Q: What does ML-r²SCAN give for Pr8B5As (space group I-4)?
A: The bare plasma frequency ωpl is 1.5 eV.